LuFe4F14 (space group P-1) | ML-r2SCAN+U | bulk modulus 33.2 GPa
Fe<sub>3</sub>Co<sub>5</sub> intermetallic (space group #38), (001) surface | ML-RPBE | energy of oxygen adsorption with the revised Perdew–Burke–Ernzerhof (RPBE) functional -0.34 eV
LiSrN<sub>2</sub>H<sub>18</sub>B<sub>3</sub> (space group #176) | ML-DFT-r2SCAN | effective mass of holes 3.7 m_0
Ba<sub>5</sub>Zn<sub>2</sub>In intermetallic (space group #140) | ML-DFT-r2SCAN | Drude plasma energy ħΩ_p 1.65 eV
triclinic MoCoMg<sub>2</sub>O<sub>6</sub> (space group P1, triclinic) | ML-r2SCAN+U | bulk modulus 154 GPa
LiBaSb (lithium barium antimonide) (space group #62), interstitial Ba, in the growth that favours it most | ML-r2SCAN+rVV10 with HSE06 band edges (remark: further charges may be stable) | formation energy with the Fermi level at midgap 2.84 eV
cubic Li<sub>3</sub>Sb (100)/trigonal ZrS<sub>2</sub> (0001) heterointerface | ML-r2SCAN+rVV10 with HSE06 band edges | hole barrier from Li<sub>3</sub>Sb into ZrS<sub>2</sub> 1.54 eV
Cu6SnWSe8 (space group F-43m), Al on Sn's site, in the growth that favours it most | ML-r2SCAN with HSE06 band edges (remark: further charges may be stable) | formation energy with the Fermi level at midgap -0.10 eV